Machine-learning estimates for known or invented materials:

ordered Sc$_{3}$Se$_{2.5}$S$_{2.5}$ (P-1), point defect $\mathrm{Sc_{i}}$; ML-r2SCAN with HSE06 band edges (remark: further charges may be stable); transition level ε(+1/0) measured from the VBM: 1.7 eV
Si10C9 (C222), interstitial Si; ML-r2SCAN with HSE06 band edges (remark: further charges may be stable); transition level ε(+1/0) measured from the VBM: 1.8 eV
Pr$_{2}$(HPO$_{3}$)$_{3}$·H$_{2}$O (P2$_{1}$/c), point defect $\mathrm{Ti_{Pr}}$; ML-r2SCAN with HSE06 band edges (remark: further charges may be stable; 4f levels left out); transition level ε(+1/0) measured from the VBM: 3.1 eV
Mg4HfN4 (P-1), O on N's site; ML-r2SCAN with HSE06 band edges (remark: further charges may be stable); transition level ε(+1/0) measured from the VBM: 2.4 eV